Learned estimates of DFT results for materials that may not exist (not first-principles results).

When In0.5Al0.4375Ga0.0625As/AlAsSb (Sb fraction 0.5) on InP(110) is calculated with ML-HSE06 with spin–orbit coupling (remark: this method failed a lab check), the Ec(AlAs0.5Sb0.5) - Ec(In0.5Al0.4375Ga0.0625As) is 0.4 eV.

We ran ML-HSE06 with spin–orbit coupling on Al0.0625Ga0.9375As0.4375P0.5625/InGaAs (In fraction 0.0625) on AlAs(001) (remark: this method failed a lab check) and found that its Ec(In0.0625Ga0.9375As) - Ec(Al0.0625Ga0.9375As0.4375P0.5625) is -0.3 eV.

When InAlN (In fraction 0.3125)/In0.125Al0.75Ga0.125N on AlN(0001) is calculated with ML-HSE06 with spin–orbit coupling (remark: this method failed a lab check), the Ec(In0.125Al0.75Ga0.125N) - Ec(In0.3125Al0.6875N) is 0.8 eV.

We ran ML-HSE06 with spin–orbit coupling on GaP/In0.125Al0.125Ga0.75P on GaAs(110) (remark: this method failed a lab check) and found that its Ec(In0.125Al0.125Ga0.75P) - Ec(GaP) is 0.1 eV.

We ran ML-HSE06 with spin–orbit coupling on In0.125Al0.625Ga0.25As0.5Sb0.5/AlAsSb (Sb fraction 0.8125) on InP(001) (remark: this method failed a lab check) and found that its Ec(AlAs0.1875Sb0.8125) - Ec(In0.125Al0.625Ga0.25As0.5Sb0.5) is -0.1 eV.

We ran ML-HSE06 with spin–orbit coupling on AlGaSb (Al fraction 0.875)/ZnMgTe (Zn fraction 0.875) on InAs(001) (remark: this method failed a lab check) and found that its Ec(Zn0.875Mg0.125Te) - Ec(Al0.875Ga0.125Sb) is 0.1 eV.

When Si0.46875Ge0.40625Sn0.125/SiGe (Ge fraction 0.625) on Ti(110) is calculated with ML-HSE06 with spin–orbit coupling (remark: this method failed a lab check), the Ec(Si0.375Ge0.625) - Ec(Si0.46875Ge0.40625Sn0.125) is 0.1 eV.

When In0.25Al0.5625Ga0.1875As/In0.1875Al0.0625Ga0.75As on In0.82Al0.18As(001) is calculated with ML-HSE06 with spin–orbit coupling (remark: this method failed a lab check), the Ec(In0.1875Al0.0625Ga0.75As) - Ec(In0.25Al0.5625Ga0.1875As) is -0.5 eV.

When In0.625Al0.375As0.5Sb0.5/In0.5625Al0.4375As0.875Sb0.125 on GaAs(001) is calculated with ML-HSE06 with spin–orbit coupling (remark: this method failed a lab check), the Ec(In0.5625Al0.4375As0.875Sb0.125) - Ec(In0.625Al0.375As0.5Sb0.5) is 0.0 eV.

We ran ML-HSE06 with spin–orbit coupling on InAs0.75P0.25/GaAs0.75Sb0.25 on GaSb(001) (remark: this method failed a lab check) and found that its Ec(GaAs0.75Sb0.25) - Ec(InAs0.75P0.25) is 0.1 eV.

When SiGe (Ge fraction 0.1875)/SiSn (Sn fraction 0.0625) on Ag(001) is calculated with ML-HSE06 with spin–orbit coupling (remark: this method failed a lab check), the Ec(Si0.9375Sn0.0625) - Ec(Si0.8125Ge0.1875) is 0.0 eV.

We ran ML-HSE06 with spin–orbit coupling on In0.25Al0.375Ga0.375As/InAs on InP(001) (remark: this method failed a lab check) and found that its Ec(InAs) - Ec(In0.25Al0.375Ga0.375As) is -0.6 eV.

When InP0.875Sb0.125/In0.8125Al0.1875P on InP(001) is calculated with ML-HSE06 with spin–orbit coupling (remark: this method failed a lab check), the Ec(In0.8125Al0.1875P) - Ec(InP0.875Sb0.125) is 0.3 eV.

When InAs0.125P0.75Sb0.125/AlAsSb (Sb fraction 0.5) on InP(001) is calculated with ML-HSE06 with spin–orbit coupling (remark: this method failed a lab check), the Ec(AlAs0.5Sb0.5) - Ec(InAs0.125P0.75Sb0.125) is 0.7 eV.

We ran ML-HSE06 with spin–orbit coupling on GaSb/In0.6875Ga0.3125As0.375Sb0.625 on GaSb(110) (remark: this method failed a lab check) and found that its Ec(In0.6875Ga0.3125As0.375Sb0.625) - Ec(GaSb) is -0.5 eV.

When AlGaP (Al fraction 0.875)/Al0.5625Ga0.4375As0.4375Sb0.5625 on GaP(001) is calculated with ML-HSE06 with spin–orbit coupling (remark: this method failed a lab check), the Ec(Al0.5625Ga0.4375As0.4375Sb0.5625) - Ec(Al0.875Ga0.125P) is 0.1 eV.

We ran ML-HSE06 with spin–orbit coupling on ZnSSe (Se fraction 0.75)/InAlP (In fraction 0.375) on Al0.3125Ga0.6875As(001) (remark: this method failed a lab check) and found that its Ec(In0.375Al0.625P) - Ec(ZnS0.25Se0.75) is 0.0 eV.

We ran ML-HSE06 with spin–orbit coupling on Al0.9375Ga0.0625As0.3125Sb0.6875/Al0.25Ga0.75As0.1875Sb0.8125 on GaAs(001) (remark: this method failed a lab check) and found that its Ec(Al0.25Ga0.75As0.1875Sb0.8125) - Ec(Al0.9375Ga0.0625As0.3125Sb0.6875) is 0.2 eV.

When Ge/InGaP (In fraction 0.5625) on GaAs(001) is calculated with ML-HSE06 with spin–orbit coupling (remark: this method failed a lab check), the Ec(In0.5625Ga0.4375P) - Ec(Ge) is 0.1 eV.

We ran ML-HSE06 with spin–orbit coupling on Si/GeSn (Sn fraction 0.03125) on Si0.75Ge0.25(001) (remark: this method failed a lab check) and found that its Ec(Ge0.96875Sn0.03125) - Ec(Si) is 0.5 eV.

When CdTe/Hg0.3125Cd0.6875Te on GaSb(110) is calculated with ML-HSE06 with spin–orbit coupling (remark: this method failed a lab check), the Ec(Hg0.3125Cd0.6875Te) - Ec(CdTe) is -0.3 eV.

When In0.0625Ga0.9375As0.5625Sb0.4375/HgMgS (Hg fraction 0.6875) on Cd0.5625Mg0.4375S(001) is calculated with ML-HSE06 with spin–orbit coupling (remark: this method failed a lab check), the Ec(Hg0.6875Mg0.3125S) - Ec(In0.0625Ga0.9375As0.5625Sb0.4375) is -0.8 eV.

When Si0.03125Ge0.96875/Al0.3125Ga0.6875As0.625Sb0.375 on InP(001) is calculated with ML-HSE06 with spin–orbit coupling (remark: this method failed a lab check), the Ec(Al0.3125Ga0.6875As0.625Sb0.375) - Ec(Si0.03125Ge0.96875) is 0.5 eV.

We ran ML-HSE06 with spin–orbit coupling on GaAsSb (Sb fraction 0.4375)/GaAsSb (Sb fraction 0.1875) on GaSb(001) (remark: this method failed a lab check) and found that its Ec(GaAs0.8125Sb0.1875) - Ec(GaAs0.5625Sb0.4375) is -0.2 eV.

We ran ML-HSE06 with spin–orbit coupling on In0.5625Ga0.4375As0.5625P0.4375/In0.375Al0.3125Ga0.3125P on AlAs(001) (remark: this method failed a lab check) and found that its Ec(In0.375Al0.3125Ga0.3125P) - Ec(In0.5625Ga0.4375As0.5625P0.4375) is 0.4 eV.

We ran ML-HSE06 with spin–orbit coupling on AlSb/GaAsSb (Sb fraction 0.6875) on InP(001) (remark: this method failed a lab check) and found that its Ec(GaAs0.3125Sb0.6875) - Ec(AlSb) is -0.2 eV.

We ran ML-HSE06 with spin–orbit coupling on In0.625Ga0.375As0.9375P0.0625/InAsP (P fraction 0.0625) on GaAs(001) (remark: this method failed a lab check) and found that its Ec(InAs0.9375P0.0625) - Ec(In0.625Ga0.375As0.9375P0.0625) is -0.1 eV.

When Al0.125Ga0.875As0.75Sb0.25/Al0.125Ga0.875As0.5625Sb0.4375 on InP(001) is calculated with ML-HSE06 with spin–orbit coupling (remark: this method failed a lab check), the Ec(Al0.125Ga0.875As0.5625Sb0.4375) - Ec(Al0.125Ga0.875As0.75Sb0.25) is 0.1 eV.

We ran ML-HSE06 with spin–orbit coupling on GaAsSb (Sb fraction 0.5)/AlSb on InAs(001) (remark: this method failed a lab check) and found that its Ec(AlSb) - Ec(GaAs0.5Sb0.5) is 0.8 eV.

When In0.3125Al0.6875As0.375P0.625/In0.0625Al0.9375As0.9375P0.0625 on In0.25Al0.75As(001) is calculated with ML-HSE06 with spin–orbit coupling (remark: this method failed a lab check), the Ec(In0.0625Al0.9375As0.9375P0.0625) - Ec(In0.3125Al0.6875As0.375P0.625) is 0.0 eV.

We ran ML-HSE06 with spin–orbit coupling on GaAs/In0.1875Al0.25Ga0.5625As on InP(001) (remark: this method failed a lab check) and found that its Ec(In0.1875Al0.25Ga0.5625As) - Ec(GaAs) is 0.1 eV.

We ran ML-HSE06 with spin–orbit coupling on SiGe (Ge fraction 0.78125)/SiGe (Ge fraction 0.375) on Si0.03Ge0.97(001) (remark: this method failed a lab check) and found that its Ec(Si0.625Ge0.375) - Ec(Si0.21875Ge0.78125) is -0.4 eV.